Predictions of a model fitted to DFT for materials that may not exist (not calculations):

Calculations on Li$_{8}$Ta$_{9}$N$_{18}$ in C2/m, #12 with ML-r²SCAN yield a predicted energy band gap of 0.00 eV.
With ML-r²SCAN, we obtain for LaPt2Zn in R-3m a predicted energy band gap of 0.00 eV.
Calculations on Co$_{2}$Ga$_{7}$N$_{9}$ in P3m1, #156 with ML-r²SCAN yield a predicted energy band gap of 0.05 eV.
With ML-r²SCAN, we obtain for Ce3O3Se2 in I-4m2 a predicted energy band gap of 0.00 eV.